Surrogate-model predictions

## Li(110)/NbB(111) (CrB type) stack
surrogate r²SCAN+rVV10 results
remark: this method has passed no lab check, and failed one on pairs that react
interfacial cleavage energy: 2.2 J m⁻²

## Pm-3m CoGa(110) on P-43m Cu3NbSe4(110)
surrogate r²SCAN+rVV10 results
remark: this method failed a lab check: work of separation
work of separation (WoS): 1.1 J m⁻²

## tetragonal V5Si3(110)/rhombohedral AlF3(10-14) junction
surrogate r²SCAN+rVV10 results
remark: this method failed a lab check: work of separation
work of separation (WoS): 1.2 J m⁻²

## orthorhombic RuB2(001)/cubic Mg2Sn(110) junction
surrogate r²SCAN+rVV10 results
remark: this method failed a lab check: work of separation
work of separation (WoS): 2.7 J m⁻²